junction between Ca0.5Pb0.5HfO3 and SrHf0.25Ti0.75O3 on NdScO3(001) by an ML model of a dielectric-dependent hybrid + SOC (remark: this method failed a lab check) → valence band offset E_v(first layer) − E_v(second layer) 0.9 eV
junction between PbZr0.25Sn0.75O3 and LaAlO3 on BaHf0.25Ti0.75O3(001) by an ML model of a dielectric-dependent hybrid + SOC (remark: this method failed a lab check) → valence band offset E_v(first layer) − E_v(second layer) 0.4 eV
junction between β-Al1.25In0.5Ga0.25O3 and β-(Al0.375Ga0.625)2O3 on β-Al0.25Ga1.75O3(001) by an ML model of a dielectric-dependent hybrid + SOC (remark: this method failed a lab check) → valence band offset E_v(first layer) − E_v(second layer) 0.0 eV
junction between β-Al0.25In0.25Ga1.5O3 and β-(Al0.375Ga0.625)2O3 on β-In0.25Ga1.75O3(010) by an ML model of a dielectric-dependent hybrid + SOC (remark: this method failed a lab check) → valence band offset E_v(first layer) − E_v(second layer) 0.0 eV
junction between BaZr0.75Ti0.25O3 and LaScO3 on LaScO3(001) by an ML model of a dielectric-dependent hybrid + SOC (remark: this method failed a lab check) → valence band offset E_v(first layer) − E_v(second layer) -0.1 eV
junction between β-AlIn0.25Ga0.75O3 and β-(Al0.75In0.25)2O3 on β-Ga2O3(001) by an ML model of a dielectric-dependent hybrid + SOC (remark: this method failed a lab check) → valence band offset E_v(first layer) − E_v(second layer) 0.1 eV
junction between PbSnO3 and KTa0.5Nb0.5O3 on KNbO3(001) by an ML model of a dielectric-dependent hybrid + SOC (remark: this method failed a lab check) → valence band offset E_v(first layer) − E_v(second layer) 0.5 eV
PbSnO3/LaSc0.75In0.25O3 on Ba0.5Pb0.5TiO3(001) by an ML model of a dielectric-dependent hybrid + SOC (remark: this method failed a lab check) → valence band offset E_v(first layer) − E_v(second layer) 0.5 eV